Properties predicted by machine learning for known or invented materials (not calculations)

When a PbTiO3/LaAl0.75In0.25O3 heterostructure on PrScO3(001) is calculated with an ML model of a dielectric-dependent hybrid + spin-orbit coupling (remark: this method failed a lab check), the conduction-band offset (LaAl0.75In0.25O3 minus PbTiO3) is 2.63 eV.